Estimated by a model fitted to DFT

Pm-3m HoTl(111) on Im-3m W(110) by ML-predicted r2SCAN+rVV10 => interfacial work of separation 3.13 J/m^2
Fm-3m K2Pt(111) grown on P-31m SrSb2O6(11-20) by ML-predicted r2SCAN+rVV10 => interfacial work of separation 1.1 J/m^2
Pm-3m CuAu3(110) grown on Pmn2_1 WTe2(001) by ML-predicted r2SCAN+rVV10 => interfacial work of separation 1 J/m^2
Cmcm TiSi2(021) grown on R-3m NaHF2(01-12) by ML-predicted r2SCAN+rVV10 (remark: this method failed a lab check: work of separation) => interfacial work of separation 0.44 J/m^2
Fm-3m Cu(111) grown on Fm-3m CeO2(110) by ML-predicted r2SCAN+rVV10 (remark: this method failed a lab check: work of separation) => interfacial work of separation 1.11 J/m^2
Fm-3m Ir(111) grown on R-3c RhF3(01-12) by ML-predicted r2SCAN+rVV10 (remark: this method failed a lab check: work of separation) => interfacial work of separation 1.48 J/m^2
RuAl(110)/IrO2(101) stack by ML-predicted r2SCAN+rVV10 (remark: this method has passed no lab check, and failed one on pairs that react) => interfacial work of separation 3.66 J/m^2
I4_1/amd TiO2(101) grown on Pnma Sr2Si(100) by ML-predicted r2SCAN+rVV10 => interfacial work of separation 1.43 J/m^2
I4/mmm BaO2(001) on Fm-3m NiO(100) by ML-predicted r2SCAN+rVV10 => interfacial work of separation 0.76 J/m^2
R-3 ZnTiO3(0001) grown on Pnma GdAlO3(110) by ML-predicted r2SCAN+rVV10 => interfacial work of separation 1.87 J/m^2
CuPd(110) on LaInO3(100) (orthorhombic perovskite structure) by ML-predicted r2SCAN+rVV10 (remark: this method failed a lab check: a work of adhesion's change between two substrates) => interfacial work of separation 1.49 J/m^2
I4/mcm Ir3Si(110) grown on Pm-3m SrTiO3(110) by ML-predicted r2SCAN+rVV10 (remark: this method failed a lab check: work of separation) => interfacial work of separation 1.6 J/m^2
Pnma NiGe(001) grown on Cmcm ZrSi(010) by ML-predicted r2SCAN+rVV10 => interfacial work of separation 2.34 J/m^2
Im-3m Nb(110) grown on R-3m NaYS2(10-11) by ML-predicted r2SCAN+rVV10 (remark: this method failed a lab check: work of separation) => interfacial work of separation 1.47 J/m^2
Cmcm ScSi(010) grown on R-3 La4Ti3O12(01-12) by ML-predicted r2SCAN+rVV10 (remark: this method failed a lab check: work of separation) => interfacial work of separation 1.55 J/m^2
Fdd2 Y3Ge5(001) grown on Cmcm Pd3Te2(010) by ML-predicted r2SCAN+rVV10 => interfacial work of separation 2.1 J/m^2
Fm-3m CeO2(111) grown on P2/c ZnWO4(110) by ML-predicted r2SCAN+rVV10 => interfacial work of separation 1.21 J/m^2
Cmcm CaAg(001) grown on I-42m Cu2HgSiTe4(001) by ML-predicted r2SCAN+rVV10 (remark: this method failed a lab check: work of separation) => interfacial work of separation 1.46 J/m^2
Pmc2_1 AlGaN2(010) [wurtzite (10-10)] grown on R-3m NaYS2(10-11) by ML-predicted r2SCAN+rVV10 => interfacial work of separation 0.79 J/m^2
Pm-3m TiTc(110) grown on P6_3/mmc WSe2(0001) by ML-predicted r2SCAN+rVV10 (remark: this method failed a lab check: work of separation) => interfacial work of separation 1.2 J/m^2
Fm-3m HoS(100) grown on R-3 Pd20Te7(01-12) by ML-predicted r2SCAN+rVV10 => interfacial work of separation 1.88 J/m^2
Pnma Cr3C(011) grown on Fm-3m Cu(100) by ML-predicted r2SCAN+rVV10 => interfacial work of separation 3.82 J/m^2
I4/m Nb5Te4(110) grown on I4/mcm Ba3SiO5(001) by ML-predicted r2SCAN+rVV10 (remark: this method failed a lab check: work of separation) => interfacial work of separation 0.95 J/m^2
Pnma ZrPtGe(101) grown on P6_3/mmc BaAgSb(10-12) by ML-predicted r2SCAN+rVV10 (remark: this method failed a lab check: work of separation) => interfacial work of separation 1.53 J/m^2
Pm-3m NbO(100) grown on Fm-3m PbF2(111) by ML-predicted r2SCAN+rVV10 (remark: this method failed a lab check: work of separation) => interfacial work of separation 1.54 J/m^2
Fm-3m Ag(110) grown on Fd-3m CoCr2O4(100) by ML-predicted r2SCAN+rVV10 (remark: this method failed a lab check: work of separation) => interfacial work of separation 1.39 J/m^2
Fm-3m Ir(111) grown on I4/mcm Ta2Si(112) by ML-predicted r2SCAN+rVV10 => interfacial work of separation 5.38 J/m^2
C2/m Sr2Ru3O10(100) grown on Pnnm RuP2(010) by ML-predicted r2SCAN+rVV10 (remark: this method failed a lab check: work of separation) => interfacial work of separation 0.52 J/m^2
Im-3m Nb(110) grown on Pm-3m LaZn(100) by ML-predicted r2SCAN+rVV10 => interfacial work of separation 3.08 J/m^2
Fm-3m Rh(110) grown on Fm-3m BaS(100) by ML-predicted r2SCAN+rVV10 (remark: this method failed a lab check: work of separation) => interfacial work of separation 1.47 J/m^2
I-42d CuInS2(101) grown on Pnma Ca2SiO4(100) by ML-predicted r2SCAN+rVV10 => interfacial work of separation 0.99 J/m^2
Cmcm Zr3AlN(001) grown on Fm-3m CeO2(111) by ML-predicted r2SCAN+rVV10 (remark: this method failed a lab check: work of separation) => interfacial work of separation 2.82 J/m^2